Machine-learning estimates, not calculations

monoclinic HfO2, P occupying one O site paired with a single Ba atom replacing Hf at nearest-neighbour distance by estimated HSE06 => pair binding energy (Ba_Hf(-2) + P_O(+3) → Ba_Hf–P_O(+1)) 2.91 eV
cubic Y2O3 (Ia-3), Co_i interstitial next to an extra, interstitial Cu atom by ML-predicted HSE06 (remark: shallow levels aren't counted) => position of the +4/+3 level above the VBM 1.48 eV
rutile TiO2 (P42/mnm), Cr interstitial beside In in place of one Ti atom by ML-HSE06 (remark: shallow levels aren't counted) => transition level for +2/+1 relative to the VBM 1.72 eV
β-Ga2O3 (C2/m), Cl interstitial as a nearest neighbour of the Mg_Ga substitutional defect by estimated HSE06 => fixed-charge binding energy for Mg_Ga(-1) + Cl_i(+1) → Mg_Ga–Cl_i(0) 0.93 eV
diamond cubic Si, Be atom at an interstitial site next to a Fe interstitial by estimated HSE06 => binding energy (positive if they attract) (Be_i(0) + Fe_i(+1) → Be_i–Fe_i(+1)) 0.75 eV
α-Al2O3 (R-3c), molybdenum replacing an aluminum atom paired with tellurium in place of one oxygen atom by ML-predicted HSE06 => reaction energy gain for Mo_Al(-1) + Te_O(0) → Mo_Al–Te_O(-1) 0.97 eV
wurtzite GaN (P63mc), substitutional K on the Ga site as a nearest neighbour of Y occupying one Ga site by ML-HSE06 (remark: shallow levels aren't counted) => transition level for +1/0 relative to the VBM 0.33 eV
monoclinic ZrO2 (P21/c), substitutional C on the O sublattice paired with a Cr interstitial by surrogate HSE06 (remark: shallow levels aren't counted) => +2/+1 level below the conduction band minimum 2.68 eV
wurtzite AlN, K_Al-H_i pair by surrogate HSE06 => pair binding energy (K_Al(-2) + H_i(+1) → K_Al–H_i(-1)) 2.56 eV
InGaZnO4 (P2/m), Ag at a site normally held by Zn with a vacancy on the Zn sublattice as its nearest neighbour, an ordered alloy by ML-estimated HSE06 => energy gain upon Ag_Zn(0) + v_Zn(+1) → Ag_Zn–v_Zn(+1) 0.87 eV
2H-WSe2, S on Se's site next to interstitial Cr by ML-predicted HSE06 => complex binding energy with E_F at the valence band's top 0.02 eV
quartz-type GeO2, Na on Ge's site next to interstitial N by ML-predicted HSE06 => Fermi-level-dependent binding energy at the host's own trapped hole's level 0.57 eV
4H-SiC (P63mc), Mo_Si-O_i pair by ML-estimated HSE06 (remark: shallow levels aren't counted) => (-1/-2) level measured from the valence band maximum 2.51 eV
molybdenite (MoS2) (P63/mmc), Ag on Mo's site next to P on S's site by ML-estimated HSE06 (remark: shallow levels aren't counted) => thermodynamic -1/-2 level above the valence band 0.83 eV
beta-Si3N4 (P63/m), Ta_Si-O_i complex by ML-estimated HSE06 (remark: shallow levels aren't counted) => ε(-2/-3) above the valence band maximum 5.47 eV
bixbyite Sc2O3, interstitial Co next to interstitial N by ML-predicted HSE06 => binding energy (attraction positive) for Co_i(+2) + N_i(+2) → Co_i–N_i(+4) -0.73 eV